# Estimates from a network trained on simulations for known or invented materials

Calculations on a-Sn$_{0.59}$Se$_{0.21}$Te$_{0.17}$Si$_{0.03}$ with ML-r2SCAN with HSE06's shift (remark: a learned potential made the glass; this method failed a lab check) yield a predicted E$_g$ (Tauc) of 0.28 eV. With ML-r2SCAN+rVV10, we obtain for P63/mmc Cr2AlC(10-10) on R-3c GaF3(0001) (remark: this method failed a lab check) a W$_{sep}$ of 1.48 J m⁻². With ML-r2SCAN+rVV10 with HSE06 band edges, we obtain for Fm-3m Cu(111) on Pnma YF3(010) (remark: this method failed a lab check) a barrier height Φ$_{Bn}$ of 3.81 eV. Calculations on OsAl$_3$ (space group Pnma) with ML-DFT (r2SCAN) yield a plasma frequency of 2.80 eV.